According to ML-DFT-HSE06, the Te_{Sb} defect in monoclinic AlScCa₃Sb₄ in Cc, monoclinic (remark: further charges may be stable) has a donor level (+1/0) above Ev of 0.78 eV.
According to ML-DFT-HSE06, the F_{Se} defect in cubic beryllium selenide in F4̄3m, cubic (remark: further charges may be stable) has a donor level (+1/0) above Ev of 2.82 eV.